At the ML-r2SCAN level, SrAg (space group Pnma) shows a resistivity times mean free path of 22 ×10⁻¹⁶ Ω m². According to ML-r2SCAN, NbCo3Al2 (space group P2/c) has a resistivity times mean free path of 28 ×10⁻¹⁶ Ω m². According to ML-r2SCAN, LaAu2Ga2 (space group P21/m) has a resistivity times mean free path of 15 ×10⁻¹⁶ Ω m². According to ML-r2SCAN, Y3SnN2 (space group P63/mmc) has a resistivity times mean free path of 27 ×10⁻¹⁶ Ω m².